Estimates, from a fitted model

For each compound: ML-estimated maximum zone-centre phonon frequency [cm⁻¹]; ML-estimated thermal conductivity [W/(cm K)]; ML-estimated enthalpy of formation [eV atom⁻¹]; ML-estimated modulus of compression [GPa]
Ag13WO6 = 529 0.008 -0.33 80
InNi2AsO6 = 789 0.061 -1.5 170
FeSF5 = 786 0.014 -2.1 24
Cs2Sb3 = 194 0.0072 -0.46 12
Sr4HgFeN4 = 757 0.023 -0.69 72
CuH4NF3 = 2512 0.017 -1.2 29
ZrNiN2 = 658 0.13 -1.0 200
Hg0.82Cd0.18Se = 187 0.008 -0.30 53
Na2PtN2 = 806 0.060 -0.14 64
Eu6Tm4Lu3I3O18 = 617 0.032 -3.5 90
Cd0.69Hg0.31Se = 197 0.014 -0.57 52
K2InAgF6 = 522 0.014 -2.6 46
Ca2P0.16As1.84O7 = 992 0.028 -2.4 90
Se3AsP2 = 444 0.015 -0.11 14
BeMo0.96C0.04O4 = 1123 0.044 -2.3 41
Lu4Cl6O = 488 0.011 -2.4 42